Machine-learning estimates, not calculations

## PrPt2 (100) on a Ni3Si (100) substrate
estimated r2SCAN+rVV10 results
work of separation W_sep: 3.7 J/m^2